All results below come from a machine-learned surrogate that estimates what the named method would give; none is a calculation or measurement. Some random noise has been added.

Density functional theory with ML-predicted HSE06 puts the defect-defect binding energy for substitutional Au on the C site directly beside an extra Li atom between lattice sites in diamond (remark: all defects neutral) at 3.0 eV.
Q: What is the ML-predicted r2SCAN work of separation for Tl(0001) bonded to Ti2N(110) (anti-rutile structure) with 5.7e14 atoms/cm² of P in between (remark: not checked against measurements)? A: 1.0 J/m².
We consider a defect pair in GaN (P63mc) with one Sc atom in an interstitial position next to one Ru atom in an interstitial position (remark: all defects neutral), for which the ML-predicted HSE06 pairwise binding energy is about 1.17 eV.
In ML-predicted r2SCAN, the best-site segregation energy (interface minus semiconductor interior) associated with Te substituting for Si where PtSi meets SiGe(110) (remark: an idealized interface) is -1.6 eV.
At the ML-predicted HSE06 level, the pairwise binding energy for an extra Sc atom between lattice sites with a single O interstitial as its nearest neighbour in hafnon, HfSiO4 (remark: all defects neutral) is 5.4 eV.
Our ML-predicted HSE06 estimate of the pair binding energy for a complex of a single Zr atom replacing Si and the Pd_i defect at nearest-neighbour separation in silicon (remark: all defects neutral) is 1.88 eV.
Evaluating the neutral-pair binding energy (positive when the pair is more stable than its separate neutral parts) for the first-neighbour pair formed by one Ni atom in place of a host Zn atom and an extra F atom between lattice sites in ZnSe with ML-predicted HSE06 gives 2.3 eV.
Entry for the Mg(0001)/B-ended VB2(0001) (aluminium diboride structure) interface after the addition of 5.0 atoms of C per square nanometre (remark: not checked against measurements): ML-predicted r2SCAN impurity-modified work of separation = 2.06 J/m2.
For the defect-pair binding energy of Nb on a host lattice site and the In_Si substitutional defect side by side in silicon (remark: all defects neutral), ML-predicted HSE06 yields 2.1 eV.
For a system consisting of a layer of Ba(110) on a substrate of bixbyite-type Sc2O3(110) with 6.6e14 atoms/cm² of C sandwiched between them (remark: this method failed a lab check: a work of adhesion's change between two substrates), the ML-predicted r2SCAN+rVV10 relaxed adhesion energy (work per area to split the interface, minimized over which surface keeps the impurity) is about 0.92 J/m².
The ML-predicted r2SCAN interface segregation energy (referenced to the dopant inside the semiconductor, negative if the best interface site attracts it) for Sn substituting for Si in the interfacial region of Tl (hcp)/SiGe(001) (remark: an idealized interface) is -0.1 eV.
